{"formula": "La₆Co₄Pd", "sg": "P2/m", "xc": "ML-DFT (r2SCAN)", "cohesive energy E_c [eV/atom]": 4.32}
{"formula": "Li₄Ti₇Pt", "sg": "P-1", "xc": "ML-DFT (r2SCAN)", "cohesive energy E_c [eV/atom]": 3.81}
{"formula": "SrNbAsO₆", "sg": "P312", "xc": "ML-r2SCAN+rVV10", "cohesive energy E_c [eV/atom]": 5.72}
{"formula": "TiFeSi₂Rh₄", "sg": "Pmm2", "xc": "ML-DFT (r2SCAN)", "cohesive energy E_c [eV/atom]": 5.79}
{"formula": "Cu₃NiIr₄", "sg": "P4mm", "xc": "ML-DFT (r2SCAN)", "cohesive energy E_c [eV/atom]": 5.55}
{"formula": "Ba₅Sb₂O₂", "sg": "C2/m", "xc": "ML-r2SCAN+rVV10", "cohesive energy E_c [eV/atom]": 4.49}
{"formula": "Ho₄B₆O₁₅", "sg": "C2/c", "xc": "ML-DFT (r2SCAN)", "cohesive energy E_c [eV/atom]": 7.14}
{"formula": "Zr2RuNiB4", "sg": "Pmn21", "xc": "ML-DFT (r2SCAN)", "cohesive energy E_c [eV/atom]": 6.59}
{"formula": "Lu₄MnNb₂Cr₂Si₉", "sg": "P6₃/mmc", "xc": "ML-DFT (r2SCAN)", "cohesive energy E_c [eV/atom]": 5.19}
{"formula": "AgIn₁₂Bi₃", "sg": "Pm-3n", "xc": "ML-DFT (r2SCAN)", "cohesive energy E_c [eV/atom]": 2.37}
{"formula": "Lu2Nb2InSnB", "sg": "P4/mmm", "xc": "ML-DFT (r2SCAN)", "cohesive energy E_c [eV/atom]": 5.26}
{"formula": "Cu2PO3", "sg": "P2/c", "xc": "ML-DFT (r2SCAN)", "cohesive energy E_c [eV/atom]": 4.66}
{"formula": "Rb3Pt4", "sg": "Immm", "xc": "ML-DFT (r2SCAN)", "cohesive energy E_c [eV/atom]": 3.60}
{"formula": "Mg₇Al₅B₃Ir₁₂", "sg": "P-62c", "xc": "ML-DFT (r2SCAN)", "cohesive energy E_c [eV/atom]": 5.61}
{"formula": "GeAsP", "sg": "Pc", "xc": "ML-r2SCAN+rVV10", "cohesive energy E_c [eV/atom]": 3.52}
{"formula": "Na₂Ag₂US₄", "sg": "C2/m", "xc": "ML-DFT (r2SCAN)", "cohesive energy E_c [eV/atom]": 3.95}
{"formula": "cubic double perovskite lead magnesium tungstate", "xc": "ML-DFT (r2SCAN)", "cohesive energy E_c [eV/atom]": 5.31}
{"formula": "K₂MgAsSe₄", "sg": "I-42m", "xc": "ML-DFT (r2SCAN)", "cohesive energy E_c [eV/atom]": 2.99}
{"formula": "PbGe₂O₆", "sg": "P2₁2₁2", "xc": "ML-DFT (r2SCAN)", "cohesive energy E_c [eV/atom]": 4.55}
{"formula": "YMoS₃", "sg": "P-1", "xc": "ML-r2SCAN+rVV10", "cohesive energy E_c [eV/atom]": 5.43}
{"formula": "Be₂In₂S₅", "sg": "R-3m", "xc": "ML-r2SCAN+rVV10", "cohesive energy E_c [eV/atom]": 3.96}
{"formula": "LaRu2Ga3", "sg": "P6/mmm", "xc": "ML-DFT (r2SCAN)", "cohesive energy E_c [eV/atom]": 4.64}
{"formula": "LaPd₂Cu", "sg": "Imm2", "xc": "ML-DFT (r2SCAN)", "cohesive energy E_c [eV/atom]": 4.59}
{"formula": "Pa₂F₉", "sg": "I-43m", "xc": "ML-DFT (r2SCAN)", "cohesive energy E_c [eV/atom]": 5.85}
{"formula": "RbKAl₂Cl₈", "sg": "R-3", "xc": "ML-r2SCAN+rVV10", "cohesive energy E_c [eV/atom]": 3.74}
{"formula": "LiSiNbO₅", "sg": "P2₁/c", "xc": "ML-r2SCAN+rVV10", "cohesive energy E_c [eV/atom]": 6.37}
{"formula": "ScMoAlC", "sg": "F-43m", "xc": "ML-DFT (r2SCAN)", "cohesive energy E_c [eV/atom]": 5.57}
{"formula": "CuGaGeP3", "sg": "P-1", "xc": "ML-r2SCAN+rVV10", "cohesive energy E_c [eV/atom]": 3.84}
{"formula": "Ce₆MgS₁₂", "sg": "R-3", "xc": "ML-r2SCAN+rVV10", "cohesive energy E_c [eV/atom]": 5.51}
{"formula": "ScZn15Cu4", "sg": "P4/mmm", "xc": "ML-DFT (r2SCAN)", "cohesive energy E_c [eV/atom]": 2.17}
{"formula": "Fe₄Ni₄N", "sg": "I4/mmm", "xc": "ML-DFT (r2SCAN)", "cohesive energy E_c [eV/atom]": 4.71}
{"formula": "bismuth selenobromide", "sg": "P3m1", "xc": "ML-r2SCAN+rVV10", "cohesive energy E_c [eV/atom]": 2.86}